# Values estimated by a neural network for materials that may not exist (not first-principles results)

With ML-DFT (r2SCAN), we obtain for ordered Hf0.5Zr1.5CSe (space group P3m1, trigonal) a Drude plasma frequency of 2.9 eV.

With ML-DFT (r2SCAN), we obtain for Al4Ge3Rh4 (space group F-43m, cubic) a compression modulus of 150 GPa.

Calculations on ML InSe supported on ZrN(100) with ML-r²SCAN+rVV10 with HSE06 band edges (remark: this method failed a lab check) yield an n-SBH of 0.3 eV.

With ML-DFT (r2SCAN), we obtain for O-terminated diamond(001) with a TiIr3 overlayer an areal energy density of the interface of -2.1 J/m^2.